Properties predicted by machine learning for known or invented materials:

We ran ML-r2SCAN meta-GGA on CuAl₂ deposited on ZnO(0001) and found that its interface energy is -3.90 J m⁻².

When neutral V_{C} in HfNb₂C₂ [Immm] (C-rich) is calculated with ML-r2SCAN meta-GGA, the defect formation enthalpy ΔHf is 2.71 eV.